Ta3Ni3B4 (Amm2) by ML-DFT (r2SCAN) → formation energy with SOC -0.62 eV atom⁻¹